Machine-learning estimates, not calculations

## tetragonal Ni3P (110) on top of tetragonal PdS (001)
surrogate r2SCAN+rVV10 results
remark: this method failed a lab check: work of separation
work of separation: 1.8 J/m²

## AlB2-type ThNi2 (10-10) on top of cubic Pd3Sn (111)
surrogate r2SCAN+rVV10 results
work of separation: 3.2 J/m²

## tetragonal CuAlS2 (101) on top of orthorhombic RuP2 (010)
surrogate r2SCAN+rVV10 results
work of separation: 1 J/m²

## orthorhombic CaTi2O4 (001) on top of cubic KBr (100)
surrogate r2SCAN+rVV10 results
remark: this method failed a lab check: work of separation
work of separation: 0.8 J/m²

## TiSi2 (111) (Fddd) on top of orthorhombic Sr2Nb2O7 (010)
surrogate r2SCAN+rVV10 results
remark: this method failed a lab check: work of separation
work of separation: 0.8 J/m²

## hexagonal MoTe2 (0001) on top of trigonal MgBe2N2 (0001)
surrogate r2SCAN+rVV10 results
work of separation: 0.3 J/m²

## tetragonal CoPt (001) on top of cubic ScAl3 (100)
surrogate r2SCAN+rVV10 results
work of separation: 4.1 J/m²

## C2/m NbTe2(10-1) on P42/mnm ZnF2(110)
surrogate r2SCAN+rVV10 results
remark: this method failed a lab check: work of separation
work of separation: 0.3 J/m²

## tetragonal NbP (103) on top of B2 TiTc (111)
surrogate r2SCAN+rVV10 results
work of separation: 4 J/m²

## trigonal Pr2O2S (0001) on top of cubic Ag3PO4 (110)
surrogate r2SCAN+rVV10 results
work of separation: 1 J/m²

## rock-salt GdSb (100) on top of monoclinic ZrTe3 (001)
surrogate r2SCAN+rVV10 results
work of separation: 1 J/m²

## P-3m1 Ti2O(0001) on Fm-3m Rb2S(111)
surrogate r2SCAN+rVV10 results
remark: this method failed a lab check: work of separation
work of separation: 0.4 J/m²

## rhombohedral Ga2O3 (01-12) on top of monoclinic ScNbO4 (010)
surrogate r2SCAN+rVV10 results
work of separation: 2 J/m²

## cubic TiIr3 (110) on top of rhombohedral NaInS2 (10-14)
surrogate r2SCAN+rVV10 results
remark: this method failed a lab check: work of separation
work of separation: 2.1 J/m²

## cubic HoTl (110) on top of tetragonal FePt (001)
surrogate r2SCAN+rVV10 results
work of separation: 3.6 J/m²

## P4/nmm LaOF(101) on R-3m RbTbS2(0001)
surrogate r2SCAN+rVV10 results
work of separation: 0.3 J/m²

## orthorhombic Fe3Al2Si4 (010) on top of α-Al (110)
surrogate r2SCAN+rVV10 results
work of separation: 2.6 J/m²

## Pm-3m TmAu(110) on P63/mmc PdTe(10-10)
surrogate r2SCAN+rVV10 results
work of separation: 2 J/m²